formula  space group  theory  band-gap shift per unit pressure [meV/GPa]
orthorhombic CoTeO3 (cobalt(II) tellurite)  Pnma  ML-DFT-r2SCAN  -5